Crystal  Space group  System  Functional  Remark  Result
Al$_5$AgPd$_4$  P4/mmm  -  ML-r²SCAN  -  Drude plasma energy ħΩ_p 7.07 eV
(10-10) In$_2$Cu$_3$ surface  P-3m1  -  ML-r²SCAN  -  surface energy 0.93 J/m²
(0001) KGe$_6$ surface  P-3  -  an ML model of the study of adsorption in HSE06 (starting from r2SCAN's structures)  -  E$_{ads}$(N) from HSE06 1.12 eV
WSiS$_4$  P-6m2  substitutional P impurity at the Si site  ML-DD-RSH-CAM  further charges may be stable  transition level ε(+1/0) measured from the VBM 1.10 eV
PdAg3H  P4/mmm  (001) surface  ML-r²SCAN  -  surface energy 0.98 J/m²
crystalline Cr on top of HfSiO$_4$  -  -  ML-r²SCAN  a learned potential made the glass  unrelaxed work of separation 2.23 J/m²
InY$_3$S$_6$  P6$_3$mc  -  ML-r²SCAN  -  effective mass of holes 1.32 m0
tetragonal Zr$_2$Si(101)/rhombohedral FeBO$_3$(0001)  -  -  ML-r2SCAN+rVV10 with HSE06 band edges  this method failed a lab check  E$_c$ − E$_F$ at the interface 0.95 eV
1L-α-In$_2$Se$_3$ (octahedral In down) supported on TiTe$_2$  -  -  ML-r2SCAN+rVV10 with HSE06 band edges  this method failed a lab check  E$_c$ − E$_F$ at the interface -0.12 eV
Ag  P63/mmc  dilute W solute  ML-r²SCAN  -  enthalpy of solution from the pure element 3.33 eV
CoYCsS$_3$  P1  -  ML-r2SCAN+rVV10  -  incompressibility 34.2 GPa
tetragonal TaAs(001)/tetragonal ZnGeAs$_2$(101)  -  -  ML-r2SCAN+rVV10 with HSE06 band edges  this method failed a lab check  E$_c$ − E$_F$ at the interface 0.81 eV
Hg$_x$Mg$_{1-x}$Se (x = 0.1875)/In$_{0.6875}$Ga$_{0.3125}$As$_{0.8125}$Sb$_{0.1875}$ heterostructure, coherently strained to (001)-oriented InAs$_{0.5}$P$_{0.5}$  -  -  ML-HSE06 + SOC  this method failed a lab check  VBO (Hg$_{0.1875}$Mg$_{0.8125}$Se relative to In$_{0.6875}$Ga$_{0.3125}$As$_{0.8125}$Sb$_{0.1875}$) -1.47 eV
a-As$_{47}$Te$_{25}$Se$_{15}$Sb$_{13}$  -  -  ML-r2SCAN with HSE06's shift  a learned potential made the glass; this method failed a lab check  predicted Tauc-plot optical bandgap 0.77 eV
(010) Au$_6$Ru$_4$Gd$_5$Li$_5$ surface  Cmmm  -  ML-r²SCAN  -  work function Φ 3.16 eV
largely disordered LaRu on top of HfO$_2$  -  -  ML-r²SCAN  a learned potential made the glass; this method failed a lab check  effective work function 3.37 eV